Estimated by a model fitted to DFT

TbHg(110) (Pm-3m)/NbB(010) (Cmcm)
functional: ML-predicted r2SCAN+rVV10
ideal work of separation (W_sep): 3.2 J/m²

Ag(110) (Fm-3m)/ScSb(100) (Fm-3m)
functional: ML-predicted r2SCAN+rVV10
ideal work of separation (W_sep): 1.3 J/m²